amorphous Si56Al21Sc19Y4 oxynitride with 6% N by ML-HSE06 (remark: a learned potential made the glass) → predicted gap with tail states 5.01 eV
a-GeAsSbTe (atomic ratio Ge:As:Sb:Te = 13:55:15:17) by ML-HSE06 (remark: a learned potential made the glass) → predicted gap without tail states 1.38 eV
a-Al–Ge–Sr–O (17.2 at.% Al, 16.5 at.% Ge, 3.7 at.% Sr and 62.5 at.% O) by ML-HSE06 (remark: a learned potential made the glass) → predicted gap with tail states 4.83 eV
a-Si–Y–Sc–O–N (21.9 at.% Si, 11.3 at.% Y, 3.3 at.% Sc, 59 at.% O and 4.4 at.% N) by ML-r²SCAN (remark: a learned potential made the glass) → predicted gap with tail states 4.06 eV
amorphous As47Si21S32 by ML-r²SCAN+D3 (remark: a learned potential made the glass) → predicted gap without tail states 1.84 eV
amorphous Al39Y22Ta22Te17 oxide by ML-r²SCAN (remark: a learned potential made the glass) → predicted gap with tail states 3.49 eV
amorphous As86Mg8Ti6 oxide by ML-HSE06 (remark: a learned potential made the glass) → predicted gap with tail states 4.33 eV
amorphous Al47Si36Sr17 oxide by ML-HSE06 (remark: a learned potential made the glass) → predicted gap with tail states 5.41 eV